Neural-network predictions for real and hypothetical materials (not simulated directly)

[ML-r2SCAN and r2SCAN+rVV10] Cs7Dy7Zn7Ge2Se24S (Cmcm, no. 63): ω_LO,max = 320 cm⁻¹
[ML-r2SCAN+U and HSE06] Ba2GaVO6 (I4/mmm, no. 139): ω_LO,max = 717 cm⁻¹
[ML-r2SCAN+rVV10 and r2SCAN] ZnIn2SiAs4 (I-42m): ω_LO,max = 398 cm⁻¹
[ML-r2SCAN and r2SCAN+rVV10] Ba2YAlTe5 (Pm): ω_LO,max = 358 cm⁻¹
[ML-r²SCAN] Li3Ti4Sn2Rh3O18 (C2/c, no. 15): ω_LO,max = 816 cm⁻¹
[ML-r²SCAN] EuB3O6 (P2_1/c, no. 14): ω_LO,max = 1375 cm⁻¹
[ML-r²SCAN] BaSn2O3 (Pnma, no. 62): ω_LO,max = 630 cm⁻¹
[ML-r2SCAN and r2SCAN+rVV10] Ag4HfO4 (I-42m, no. 121): ω_LO,max = 717 cm⁻¹
[ML-r2SCAN and r2SCAN+rVV10] CsTbCdTe3 (Cmcm, no. 63): ω_LO,max = 171 cm⁻¹
[ML-r²SCAN] Ca8ZnN6 (P6_3/mcm, no. 193): ω_LO,max = 639 cm⁻¹
[ML-r²SCAN] Na4CaP6O18 (C2/c, no. 15): ω_LO,max = 1321 cm⁻¹
[ML-r²SCAN] Ba2P3I (P-62m, no. 189): ω_LO,max = 432 cm⁻¹